Estimated by a model fitted to DFT

Q: What does surrogate r²SCAN+rVV10 give for P42/mnm TaO2(100) on Cmcm YSi(111)?
A: The ideal work of separation is 1.7 J/m2.

Task: estimate the surrogate r²SCAN+rVV10 result for Pnma Ni2Si(001) on a R-3m LiRhO2(10-14) substrate (remark: this method failed a lab check: work of separation).
Answer: ideal work of separation 2.4 J/m2

Task: estimate the surrogate r²SCAN+rVV10 result for Pm-3m PrMg(100) on P63/mmc MoS2(0001) (remark: this method failed a lab check: work of separation).
Answer: ideal work of separation 1.4 J/m2

Task: estimate the surrogate r²SCAN+rVV10 result for Fm-3m PbSe(100) on a Pm-3m CsBr(110) substrate.
Answer: ideal work of separation 0.3 J/m2

Task: estimate the surrogate r²SCAN+rVV10 result for P4/mmm MnIr(110) on a Fd-3m YNi2(110) substrate.
Answer: ideal work of separation 4 J/m2

Task: estimate the surrogate r²SCAN+rVV10 result for P-3m1 Co2AlSi2(11-20) on a Cmcm CrB(010) substrate.
Answer: ideal work of separation 4.1 J/m2

Task: estimate the surrogate r²SCAN+rVV10 result for Fm-3m Ni(100) on a P42/mnm CoGa3(001) substrate.
Answer: ideal work of separation 3.8 J/m2

Task: estimate the surrogate r²SCAN+rVV10 result for Pm-3m FeNi3(111) on P6222 NbSi2(0001).
Answer: ideal work of separation 4.4 J/m2

Q: What does surrogate r²SCAN+rVV10 give for I-42d CuBS2(110) on a P-3m1 La2O3(0001) substrate?
A: The ideal work of separation is 0.8 J/m2.

Task: estimate the surrogate r²SCAN+rVV10 result for F-43m GaSb(110) on I-42d CuAlTe2(110).
Answer: ideal work of separation 1.1 J/m2

Q: What does surrogate r²SCAN+rVV10 give for P-6m2 TaN(10-11) on Pnma Bi2S3(100) (remark: this method failed a lab check: work of separation)?
A: The ideal work of separation is 2.7 J/m2.

Task: estimate the surrogate r²SCAN+rVV10 result for Im-3m Li(110) on a P212121 KAs(001) substrate (remark: this method failed a lab check: work of separation).
Answer: ideal work of separation 0.4 J/m2

Task: estimate the surrogate r²SCAN+rVV10 result for Pm-3m MgAu(100) on Pm-3m ScRh3(100).
Answer: ideal work of separation 3.4 J/m2

Q: What does surrogate r²SCAN+rVV10 give for P63/mmc Pt2B(0001) on a P63/mmc NiSb(10-10) substrate?
A: The ideal work of separation is 2.3 J/m2.

Q: What does surrogate r²SCAN+rVV10 give for Im-3m Nb(110) on a F-43m AlSb(100) substrate (remark: this method failed a lab check: work of separation)?
A: The ideal work of separation is 2.5 J/m2.

Q: What does surrogate r²SCAN+rVV10 give for Ti-terminated PbTiO3(100) (tetragonal perovskite type) with a Ti(0001) overlayer (remark: this method failed a lab check: a work of adhesion's change between two substrates)?
A: The ideal work of separation is 3.6 J/m2.